Surrogate-model predictions

formula & method & remark & work of separation [J/m²] \\
\hline
Hf (10$\bar{1}$0)/ZnSb (001) & ML-predicted r2SCAN+rVV10 & this method failed a lab check: work of separation & 2.36 \\
I41/amd TiO2(112) on I4/mmm Na2HgO2(001) & ML-predicted r2SCAN+rVV10 & - & 0.35 \\
W (110) on a MoSi$_2$ (110) substrate & ML-predicted r2SCAN+rVV10 & this method has passed no lab check, and failed one on pairs that react & 5.04 \\
CaMg$_2$As$_2$ (0001)/RbSmSe$_2$ (0001) & ML-predicted r2SCAN+rVV10 & - & 0.26 \\
BaF$_2$ (111)/K$_3$As (0001) & ML-predicted r2SCAN+rVV10 & - & 0.3 \\
NdGa$_2$ (0001)/Cd$_2$GeAs$_4$ (100) & ML-predicted r2SCAN+rVV10 & this method failed a lab check: work of separation & 2.14 \\
Fm-3m Ir(111) on P6422 TaSi2(10-11) & ML-predicted r2SCAN+rVV10 & - & 4.71 \\
Ti$_6$Ge$_5$ (010)/GeSe (001) & ML-predicted r2SCAN+rVV10 & this method failed a lab check: work of separation & 1.39 \\